Calculated results with some random noise added

formula; space group; case; theory; remark; result
MgO; Fm-3m; Sc on Mg's site next to a vacancy of O; approximate HSE06; at or just beyond a band edge in HSE06; transition level below conduction band (0/-1) -0.07 eV
HfZrO4; Pc; C on O's site next to N on O's site, an ordered alloy; approximate HSE06; a level of C_O–N_O may be missing; transition level below conduction band (-1/-3) 2 eV
beta-Ga2O3; -; Vac_Ga-Al_Ga complex; approximate HSE06; Al_Ga–v_Ga can rearrange into a lower defect; transition level below conduction band (0/-1) 3.58 eV
4H-SiC; -; Ge_Si-F_C complex; approximate HSE06; -; transition level below conduction band (0/-1) 0.8 eV
rhombohedral LaAlO3; -; Vac_La-Si_Al complex; approximate HSE06; at or just beyond a band edge in HSE06; transition level below conduction band (-2/-4) -0.14 eV